Approximate values from a learned model for known or invented materials (not calculations).

Y8As3OS4 (space group R3) by ML-r2SCAN => Drude plasma energy ħΩ_p 3.1 eV
yttrium vanadium aluminum nitride (Y₂V₄Al₃N₃) (space group C2/c) by ML-r2SCAN => Drude plasma energy ħΩ_p 1.6 eV
Ge₃N₃Sc₂Ti₄ (space group I4mm) by ML-r2SCAN => Drude plasma energy ħΩ_p 3.1 eV
vanadium gallium silicide (V₆Ga₈Si₂₁) (space group C2/m) by ML-r2SCAN => Drude plasma energy ħΩ_p 1.5 eV
iridium palladium indium germanide (Ir₃PdIn₃Ge₂) (space group C2/c) by ML-r2SCAN => Drude plasma energy ħΩ_p 3.9 eV
indium tin arsenide (InSnAs₂) (space group P3̄m1) by ML-r2SCAN+rVV10 => Drude plasma energy ħΩ_p 3.4 eV
Ca-Pd-Sn compound Ca₂Pd₆Sn (space group P3̄m1) by ML-r2SCAN => Drude plasma energy ħΩ_p 4.1 eV
Ba-Dy-In-Sn compound BaDyIn₇Sn (space group Pc) by ML-r2SCAN => Drude plasma energy ħΩ_p 3.6 eV